These calculated values have been blurred a little, so none is exact.

If approximate r²SCAN is used for a Ga dopant on an Al site next to a N dopant on an O site (Ga$_\text{Al}$–N$_\text{O}$) in α-Al$_{2}$O$_{3}$ (#167), the resulting lowest calculated energy vs. the NN pair (charge -1, separation 4.33 Å) is 0.44 eV.
With approximate r²SCAN, the lowest calculated energy vs. the NN pair (charge -2, separation 5.68 Å) for substitutional Al next to substitutional Al (Al$_\text{Ge}$–Al$_\text{Ge}$) in diamond-cubic Ge (#227) is about -0.89 eV.
We report the approximate r²SCAN lowest calculated energy vs. the NN pair (charge 0, separation 3.26 Å) for an Al dopant on a Hf site next to a F dopant on an O site (Al$_\text{Hf}$–F$_\text{O}$) in ferroelectric orthorhombic HfO$_{2}$ as 0.3 eV.
Property: lowest calculated energy vs. the NN pair (charge +3, separation 4.18 Å); system: Zr on Sc's site next to a vacancy of O in cubic Sc2O3 (Ia-3); approximate r²SCAN value: -0.4 eV.
When Al on In's site next to W on In's site in bixbyite In2O3 (Ia-3) is treated with approximate r²SCAN, the lowest calculated energy vs. the NN pair (charge +3, separation 5.08 Å) is 0.3 eV.
We report the approximate r²SCAN lowest calculated energy vs. the NN pair (charge +2, separation 4.22 Å) for Al on Y's site next to a vacancy of O in cubic Y2O3 (Ia-3) as 1.09 eV.
The approximate r²SCAN lowest calculated energy vs. the NN pair (charge +2, separation 5.45 Å) for a Si dopant on a Ga site next to a Si dopant on a Ga site (Si$_\text{Ga}$–Si$_\text{Ga}$) in 3C-GaP is about -0.38 eV.
According to approximate r²SCAN, the lowest calculated energy vs. the NN pair (charge +1, separation 3.08 Å) for a S dopant on a N site next to a Sc dopant on an Al site (S$_\text{N}$–Sc$_\text{Al}$) in 2H-AlN equals -0.13 eV.
For the lowest calculated energy vs. the NN pair (charge +2, separation 3.85 Å) of a Si dopant on an Al site next to a Si dopant on an Al site (Si$_\text{Al}$–Si$_\text{Al}$) in α-Al$_{2}$O$_{3}$, approximate r²SCAN yields about 0.0 eV.
If approximate r²SCAN is used for a Cl dopant on an O site next to a Mg dopant on a Zn site (Cl$_\text{O}$–Mg$_\text{Zn}$) in wurtzite ZnO (#186), the resulting lowest calculated energy vs. the NN pair (charge +1, separation 3.23 Å) is -0.24 eV.
In approximate r²SCAN, the lowest calculated energy vs. the NN pair (charge +2, separation 3.3 Å) associated with a Cl dopant on an O site next to a Si dopant on a Ga site (Cl$_\text{O}$–Si$_\text{Ga}$) in monoclinic Ga$_{2}$O$_{3}$ is about -0.77 eV.
Modelling a C dopant on an O site next to a Ge dopant on a Zr site (C$_\text{O}$–Ge$_\text{Zr}$) in monoclinic ZrO$_{2}$ (#14) with approximate r²SCAN, one finds that the lowest calculated energy vs. the NN pair (charge -2, separation 4.63 Å) is 1.0 eV.
For a Cl dopant on an O site next to a Si dopant on a Ga site (Cl$_\text{O}$–Si$_\text{Ga}$) in β-Ga$_{2}$O$_{3}$, we find the approximate r²SCAN lowest calculated energy vs. the NN pair (charge +2, separation 4.49 Å) to be about -0.64 eV.
